| Crystal | Symmetry | Functional | εs |
|---|---|---|---|
| tetragonal BaMg3Mn2Sb4 | I4/mmm | ML-r2SCAN+U and HSE06 | 22 |
| rhombohedral Ir8As8Te3Se5 | R3 | ML-r2SCAN+rVV10, with PBEsol+U's ε∞ | 22 |
| monoclinic Li2SrSiO4 | P21/c | ML-r2SCAN meta-GGA | 9 |
| orthorhombic LaGaP2 | P212121 | ML-r2SCAN meta-GGA | 24 |